lanthanum gallate/KTa0.25Nb0.75O3 interface on GdScO3(001) / an ML model of a dielectric-dependent hybrid + SOC (remark: this method failed a lab check) / electron barrier from the first layer into the second -2.50 eV
LaAl0.5Sc0.5O3/SrSn0.5Ti0.5O3 interface on PrScO3(001) / an ML model of a dielectric-dependent hybrid + SOC (remark: this method failed a lab check) / hole barrier from the first layer into the second 0.20 eV
HfTi12Zn3Sn2Pt (Pm-3, cubic) / ML-r²SCAN / shear modulus 65 GPa
InGa3O6 (P-1, triclinic), neutral vacant O site, O-rich / ML-r²SCAN / formation energy 4.33 eV
Np7Ag2Pb14S2O42 (Cm, monoclinic), Pb vacancy (Va_Pb) diffusion, ion charge: 3, path: the easiest / ML-r2SCAN on a learned potential's paths / migration barrier 1.83 eV
CaZrGeO5 (C2/c) / ML-HSE06+D3 / predicted band gap 5.72 eV
Al0.69La0.31O0.86N0.42 glass / ML-r²SCAN (remark: a learned potential made the glass) / predicted gap with tail states 2.82 eV
Ge4BN (101) (Imma, orthorhombic) / ML-BEEF-vdW, on RPBE's structures / adsorption energy of H by BEEF-vdW -0.49 eV
Hf6AlTe2 (P-62m) / ML-r²SCAN / shear modulus 52 GPa
ZrGa3 (001) (I4/mmm, tetragonal) / ML-RPBE / adsorption energy of O by RPBE -0.36 eV
AgZn6Al (P4/mmm, tetragonal), Ag_Al + Al_Ag antisite pair, charge: 0 / ML-r²SCAN / energy to exchange two nearby atoms -0.12 eV
Sr4P2Se (Fd-3m, cubic), at 300 K / ML-r2SCAN+rVV10 / isotopically pure lattice thermal conductivity 3.3 W/(m K)
rubidium hexachlorouranate(IV) (Rb2UCl6) (P-3m1, trigonal) / ML-r2SCAN+U (remark: without LO-TO splitting) / highest zone-center phonon 301 cm-1
β-In0.5Ga1.5O3/β-Al1.25In0.5Ga0.25O3 on β-Al0.75Ga1.25O3(−201) / an ML model of a dielectric-dependent hybrid + SOC (remark: this method failed a lab check) / electron barrier from the first layer into the second 0.79 eV
RbTlGeSe3 (C2/m, monoclinic) / ML-r2SCAN+rVV10 / hole mass 1.18 m_e
Mg2HgCdS4 (P3m1, trigonal) / ML-HSE / predicted band gap 2.06 eV
YMn5Al7 (Imm2), (101) surface / ML-RPBE / adsorption energy of H by RPBE -0.57 eV
NiGa(BO3)2 (P-1, triclinic) / ML-r2SCAN+U / electron effective mass 3.6 m_e
NiSO4 (P21/c), neutral O vacancy, O-rich / ML-r²SCAN / formation energy 2.96 eV
Na2Nb2H6Se4O17 (P21/c, monoclinic) / ML-r²SCAN / static dielectric constant 9.9
antimony trioxide (100) (valentinite structure)–hafnium(0001) interface / ML-r2SCAN+rVV10 with HSE06 band edges / electron barrier 1.00 eV
NbS3 (P21/m), neutral Nb vacancy, Nb-rich / ML-r2SCAN+rVV10 / formation energy 4.73 eV
Mg2Zn2CoTe3Se2 (C2/c, monoclinic) / ML-r²SCAN / electronic permittivity by r2SCAN 6.55
CdSrS2 (Pna21, orthorhombic) / ML-r²SCAN / static dielectric constant 8.5